Throughout this document, values are a machine-learned model's estimates of what the named functional would produce, not calculations or measurements. Some random noise has been added.

We report the estimated r2SCAN+rVV10 interfacial work of separation for Ru-terminated RuSi(111) (caesium chloride structure) covered first with Cl at a dose of 9.1e14 cm^-2 and then with Ir(111) (remark: this method has passed no lab check, and failed one on pairs that react) as about 0.8 J/m2.
According to estimated r2SCAN+rVV10, the work of separation for the Rh(111)/BeAl2O4(100) (olivine structure) interface after the addition of a sheet density of 8.3e14 Mg atoms per cm² (remark: this method failed a lab check: a work of adhesion's change between two substrates) equals 2.8 J/m2.
The estimated HSE06 result for the binding energy (positive if they attract) (between neutral defects) of Fe on Si's site next to interstitial Hf in Si2N2O (Cmc21) is about 6.6 eV.
Within the estimated r²SCAN approximation, the interfacial work of separation for the NiAl(110)/Al-terminated Ti2AlC(0001) (211 MAX structure) junction incorporating an amount of N equivalent to 0.69 ML (remark: not checked against measurements) takes the value about 1.5 J/m2.
Within estimated HSE06, the pair binding energy (neutral pair from neutral constituents, positive if bound) for Br on Te's site next to interstitial Zn in ZnTe (F-43m) comes to 0.38 eV.
Within the estimated r²SCAN approximation, the segregation energy (final minus initial energy as the dopant leaves the semiconductor interior for the best interface site) for the Au_i defect at the interface that Si(001) forms with CuTe (remark: an idealized interface) takes the value -2.3 eV.
Applied to the Cu(111)-on-B-terminated ReB2(0001) (rhenium diboride structure) interface carrying 13.8 B atoms per square nanometre (remark: not checked against measurements), estimated r²SCAN gives the film-substrate work of separation (including relaxation, with the impurity remaining on the surface where it is more stable) as 1.9 J/m2.
The short answer is that the estimated r²SCAN interfacial dopant segregation energy for the Yb/Ge(110) heterointerface hosting an interstitial Na atom (remark: an idealized interface) is -1.7 eV.
Property: pair binding energy for neutral defects (positive means attraction); system: a molybdenum–nickel defect pair (Moᵢ–Ni_{Ge}) in diamond-cubic germanium; estimated HSE06 value: 2.1 eV.
The complex binding energy for neutral defects (positive means attraction) obtained with estimated HSE06 for the palladium–aluminum complex (Pd_{Ge}–Al_{Si}) in zinc-blende GeSi (#216, ordered alloy phase) is about 0.8 eV.
Density functional theory with estimated HSE06 puts the neutral-interstitial binding energy for the Mo interstitial bound to a vacant site bordered by one C in substitutional positions in diamond-cubic germanium (#227) at 4.4 eV.
